Rough figures, taken from calculations and perturbed at random.

The approximate PBE0 result for the transition level above valence band (-1/-2) of zinc at the tin position in rutile tin dioxide (P4$_2$/mnm, tetragonal) is about 1.53 eV.
For a system consisting of B_Ge or B_Si at the Si$_{0.75}$Ge$_{0.25}$/Si(110) interface (incorporated dose: 1.19x10^14 at/cm2) (remark: the alloy is an ordered stand-in), the approximate r²SCAN energy relative to the main interface site (in place of Si, in the interior of Si0.75Ge0.25) is 0.06 eV.
Modelling the bromine interstitial defect at the interface formed by Si$_{0.5}$Ge$_{0.5}$ on the (001) face of germanium (incorporated dose: 1.55x10^14 at/cm2) (remark: the alloy is an ordered stand-in) with approximate r²SCAN, one finds that the segregation energy (from the interior of Si0.5Ge0.5) is about -0.11 eV.
Method: approximate HSE; property: migration barrier (in all three dimensions); structure: Ni migration by the interstitial mechanism in Y3Al5O12 (Ia-3d, garnet, charge +2, unpaired electrons: 2); value: about 0.4 eV.
Approximate r²SCAN | substitutional Te on the Si site at the GaP/Si(001) interface (incorporated dose: 0.84x10^14 at/cm2) | segregation energy (from the interior of Si) | about -0.09 eV
At the approximate r²SCAN level, the transition level above valence band (+1/0) for Re on W's site next to a vacancy of S in 2H-WS2 (P63/mmc) is 0.33 eV.
Applied to the orthorhombic SrBi$_2$Ta$_2$O$_9$(110)/cubic Li$_2$O(111) heterojunction, approximate r²SCAN+rVV10 with HSE06 band edges gives the conduction offset (film less substrate) as -3.98 eV.
Within the approximate PBE0 approximation, the binding energy (positive if they attract) (Ti_In(+1) + v_In(-3) → Ti_In–v_In(-2)) for a vacant indium site paired with titanium at the indium position in bixbyite indium oxide (Ia$\bar{3}$, cubic) takes the value 1.41 eV.
Here the binding energy (positive if they attract) (between neutral defects) for germanium at the zirconium position paired with aluminum at the zirconium position in monoclinic zirconia is given by approximate HSE as about 0.35 eV.
As for the interface of GaSb$_{0.1875}$As$_{0.8125}$ with Al$_{0.5625}$Ga$_{0.4375}$As$_{0.8125}$Sb$_{0.1875}$, (001) orientation, at the in-plane lattice constant of GaAs, the electron barrier from the first layer into the second with approximate HSE06 with spin–orbit coupling comes out at 0.5 eV.
